Estimates, from a fitted model

For each compound: ML-estimated bandgap [eV]; ML-estimated melting point [K]; ML-estimated incompressibility [GPa]; ML-estimated heat of formation [eV/atom]; ML-estimated thermal conductivity [W/m·K]
Sb0.3Bi0.7SeI: 1.35 785 23.0 -0.34 0.60
Al0.55Ga1.45O3: 5.45 2007 190 -2.59 9.8
Hf0.7Sn0.3S2 (space group P-3m1): 1.81 1456 37.6 -1.40 4.61
ZnTe2O5: 3.57 996 47.7 -1.31 1.46
LiNb0.38Ta0.62O3: 4.06 1669 129 -2.89 3.65
Sr2As2Se2.25Te0.75O15: 4.07 1135 58 -1.67 1.82
Cu0.08Ga1.92Se2.85: 2.02 1270 44.8 -0.80 2.16
AgGa0.83In0.17Se2: 1.68 1109 51 -0.51 0.68
Li4SnTe2W2O14: 3.99 1073 51 -1.96 1.19
Rb2NaYI6: 3.70 883 12.3 -1.66 0.50
Ge0.4Pd0.6C: 1.68 1174 119 0.34 19.8
InP0.9Sb0.1: 1.12 1186 66 -0.32 14.0
Cd0.2Ga0.74Sb0.8Te0.26: 0.72 947 53 -0.25 4.08
KO0.99F0.01: 3.32 928 35.4 -1.31 1.61
Mn2NF: 3.21 1626 114 -1.37 7.2
Ba2NaAsO4: 3.95 1451 58 -2.45 1.36
SmHTe (space group P63/mmc): 1.76 1716 71 -1.30 2.86
LiCu3Sn2S6: 1.34 1092 60 -0.59 2.09
Zn2CsBBr2O3: 5.95 1044 25.7 -1.98 1.72
MnCl2O9: 3.48 419 21.0 -0.35 2.57
Cu2Zn0.1Cd0.9SnS4: 1.39 1203 66 -0.54 3.18
BaCsDyS3: 3.49 1786 41.3 -2.21 1.32
Al10Ba8N12O41: 3.73 1050 44.7 -1.99 2.02
Li2GeWO6: 4.00 1280 104 -2.23 3.44